Values estimated by a neural network for real and hypothetical materials (not calculations):

We ran ML-r2SCAN on Mn3TeO8 in No. 26 and found that its conduction-band effective mass is 2.71 m_e.
We ran ML-r2SCAN on KCaSb in No. 62 and found that its conduction-band effective mass is 0.71 m_e.
We ran ML-r2SCAN+rVV10 on C24H18BrMg2KO8 in No. 2 and found that its conduction-band effective mass is 9.0 m_e.
We ran ML-r2SCAN+U on BaCuPuO6 in No. 14 and found that its conduction-band effective mass is 7.8 m_e.
When Ga2P3H6C3O9 in P-1 is calculated with ML-r2SCAN+rVV10, the conduction-band effective mass is 1.70 m_e.
We ran ML-r2SCAN on Hf2(CN2)N2 in No. 164 and found that its conduction-band effective mass is 0.97 m_e.
We ran ML-r2SCAN on Ba3MgIrO6 in C2/c and found that its conduction-band effective mass is 7.3 m_e.
We ran ML-r2SCAN on CaCd2GeSe4 in No. 121 and found that its conduction-band effective mass is 0.40 m_e.
When TiGeNOF9 in P213 is calculated with ML-r2SCAN+rVV10, without spin-orbit coupling, over all directions, the conduction-band effective mass is 33 m_e.
When Cs3Ac(AsO4)2 in No. 164 is calculated with ML-r2SCAN, the conduction-band effective mass is 0.44 m_e.
When Bi2GaAsTe6 in R3 is calculated with ML-r2SCAN+rVV10, the conduction-band effective mass is 0.260 m_e.
When CdReF6 in No. 2 is calculated with ML-r2SCAN, the conduction-band effective mass is 6.0 m_e.
We ran ML-r2SCAN+rVV10 on Sn4Te2SeS in No. 26 and found that its conduction-band effective mass is 0.247 m_e.
We ran ML-r2SCAN+rVV10 on SrSnSe2 in No. 8 and found that its conduction-band effective mass is 0.208 m_e.
We ran ML-r2SCAN on La3CoBS7 in P63 and found that its conduction-band effective mass is 6.8 m_e.
When Mg5BeAl4ZnO13 in No. 12 is calculated with ML-r2SCAN, the conduction-band effective mass is 0.42 m_e.
When LiLaCu2O4 in No. 123 is calculated with ML-r2SCAN, the conduction-band effective mass is 0.90 m_e.
We ran ML-r2SCAN+rVV10 on In2GeH2Br2 in No. 12 and found that its conduction-band effective mass is 0.30 m_e.
When ZnSb2O2(PO4)2 in No. 19 is calculated with ML-r2SCAN, the conduction-band effective mass is 1.29 m_e.
We ran ML-r2SCAN on CsTiO(AsO4) in Pna21 and found that its conduction-band effective mass is 5.8 m_e.
When K2Al2N2O7 in P-3m1 is calculated with ML-r2SCAN, the conduction-band effective mass is 5.7 m_e.
We ran ML-r2SCAN on CaLi3F6 in Pba2 and found that its conduction-band effective mass is 14.4 m_e.
When NaTi2O5 in No. 59 is calculated with ML-r2SCAN+U, the conduction-band effective mass is 4.7 m_e.
When NaBa3RhO6 in R-3c is calculated with ML-HSE06, the conduction-band effective mass is 7.0 m_e.